Estimated by a model fitted to DFT

According to ML-HSE06, an extra C atom between lattice sites directly beside an interstitial Fe atom in 4H-SiC has a binding energy (positive if they attract) (Fermi level at mid-gap) of 1.76 eV.
At the surrogate HSE06 level, Si on Al's site next to Y on Al's site in theta-Al2O3 (C2/m) (remark: shallow levels aren't counted) shows a thermodynamic +1/-1 level above the valence band of 5.93 eV.
According to ML-estimated HSE06, the Ca_Hf-N_i pair in monoclinic HfO2 has a neutral complex dissociation energy of 3.77 eV.